{"compound": "W2Mo4Hg3Se12", "space_group": "Cm, No. 8", "method": "ML-r2SCAN+rVV10", "total (electronic + ionic) dielectric constant": 14.0}
{"compound": "Ba6Te3Se2S", "space_group": "C2/m, No. 12", "method": "ML-r2SCAN and r2SCAN+rVV10", "total (electronic + ionic) dielectric constant": 12.2}
{"compound": "WNbRbO6", "space_group": "R3, No. 146", "method": "ML-DFT (r2SCAN)", "total (electronic + ionic) dielectric constant": 24.7}
{"compound": "TiCdO3", "space_group": "R3c, No. 161", "method": "ML-DFT (r2SCAN)", "total (electronic + ionic) dielectric constant": 40.9}
{"compound": "ErAsO4", "space_group": "I41/amd", "method": "ML-DFT (r2SCAN)", "total (electronic + ionic) dielectric constant": 9.4}
{"compound": "TiFeLaCaO6", "space_group": "P-1, No. 2", "method": "ML-r2SCAN and PBEsol+U", "total (electronic + ionic) dielectric constant": 55.9}
{"compound": "RhIn3O6", "space_group": "Ia-3, No. 206", "method": "ML-DFT (r2SCAN)", "total (electronic + ionic) dielectric constant": 11.2}
{"compound": "TaMgYSrO6", "space_group": "P21/c, No. 14", "method": "ML-DFT (r2SCAN)", "total (electronic + ionic) dielectric constant": 21.2}
{"compound": "LiReO2(MoO4)·4H2O", "space_group": "P4/n, No. 85", "method": "ML-r2SCAN and r2SCAN+rVV10", "total (electronic + ionic) dielectric constant": 5.31}
{"compound": "ScNaAs2O7", "space_group": "C2, No. 5", "method": "ML-DFT (r2SCAN)", "total (electronic + ionic) dielectric constant": 10.4}
{"compound": "Mg2BN2Cl", "space_group": "C2/c", "method": "ML-DFT (r2SCAN)", "total (electronic + ionic) dielectric constant": 8.4}
{"compound": "FeBO3", "space_group": "R-3c", "method": "ML-r2SCAN+U and HSE06", "total (electronic + ionic) dielectric constant": 13.5}
{"compound": "KGeO5As", "space_group": "Cmce, No. 64", "method": "ML-r2SCAN+U, with HSE06's ε∞", "total (electronic + ionic) dielectric constant": 8.6}
{"compound": "MnMgSiO4 olivine", "method": "ML-r2SCAN+U and HSE06", "total (electronic + ionic) dielectric constant": 8.0}
{"compound": "La2Si2O7", "space_group": "P-1, No. 2", "method": "ML-r2SCANh", "total (electronic + ionic) dielectric constant": 14.1}
{"compound": "PaLi4Se4", "space_group": "C2/m, No. 12", "method": "ML-DFT (r2SCAN)", "total (electronic + ionic) dielectric constant": 11.3}
{"compound": "In7AsP6", "space_group": "I-4m2", "method": "ML-r2SCAN and r2SCAN+rVV10", "total (electronic + ionic) dielectric constant": 12.7}
{"compound": "C2H9N4NaO3S", "space_group": "P-1, No. 2", "method": "ML-r2SCAN and r2SCAN+rVV10", "total (electronic + ionic) dielectric constant": 4.48}
{"compound": "Mn12Pr2Ba9O36", "space_group": "P3m1, No. 156", "method": "ML-DFT (r2SCAN)", "total (electronic + ionic) dielectric constant": 24.5}
{"compound": "BeSiSbP", "space_group": "Cc", "method": "ML-r2SCAN and r2SCAN+rVV10", "total (electronic + ionic) dielectric constant": 11.7}
{"compound": "Sn3As4PdS10", "space_group": "P-3, No. 147", "method": "ML-r2SCAN and r2SCAN+rVV10", "total (electronic + ionic) dielectric constant": 22.8}
{"compound": "Tm2DyNa3Te6", "space_group": "R-3m, No. 166", "method": "ML-DFT (r2SCAN)", "total (electronic + ionic) dielectric constant": 14.1}
{"compound": "OsCaRaO6", "space_group": "P312, No. 149", "method": "ML-DFT (r2SCAN)", "total (electronic + ionic) dielectric constant": 16.0}
{"compound": "AgGeBO4", "space_group": "I-4, No. 82", "method": "ML-DFT (r2SCAN)", "total (electronic + ionic) dielectric constant": 7.3}